Surrogate-model predictions

* GaN, N-site Br with an adjacent N vacancy, q = +3, wurtzite: estimated r2SCAN rate-limiting migration barrier 3.91 eV
* MgO (Fm-3m), migration of interstitial iron, rock-salt, charge +3: ML-r2SCAN migration barrier 0.84 eV
* zinc-blende InP, nearest-neighbor pair of Te in place of one P atom and Nb substituting for In: ML-predicted HSE06 complex binding energy, Nb_In(+2) + Te_P(+1) → Nb_In–Te_P(+3) -0.78 eV
* rutile GeO2, B on the Ge sublattice with a single Al atom replacing Ge as its nearest neighbour: ML-HSE06 (remark: shallow levels aren't counted) transition level above valence band (+1/0) 0.12 eV
* HfZrO4 (Pc), substitutional Lu on the Zr site as a nearest neighbour of the Zr-on-O substitution, an ordered alloy: ML-HSE06 (remark: shallow levels aren't counted) (+3/+1) level measured from the valence band maximum 3.32 eV
* rutile TiO2, nearest-neighbor pair of a N_i interstitial and La on the Ti site: surrogate HSE06 binding energy associated with La_Ti(-1) + N_i(+1) → La_Ti–N_i(0) 0.26 eV
* ZnTe (F-43m), Zr_Zn-V_Zn pair with charge -2, zinc-blende: ML-predicted HSE06 migration barrier 1.61 eV
* zinc-blende GaAs, Al_Ga-As_Ga pair: surrogate HSE06 (remark: shallow levels aren't counted) ε(+2/+1) referenced to the valence band edge 0.46 eV
* germanium, C_i-O_i complex: ML-estimated HSE06 association energy for C_i(+1) + O_i(0) → C_i–O_i(+1) 1.19 eV
* m-ZrO2, nearest-neighbor pair of a chlorine interstitial and substitutional silicon on the zirconium sublattice: ML-predicted HSE06 binding energy of the -1 complex 1.13 eV
* rutile SnO2 (P42/mnm), Fe_Sn-Te_O pair: ML-estimated HSE06 (remark: shallow levels aren't counted) +6/+4 thermodynamic level (from VBM) 0.15 eV
* C (Fd-3m), +1 state of Bi on the C site paired with a C vacancy, diamond-cubic: ML-HSE06 diffusion barrier 11.6 eV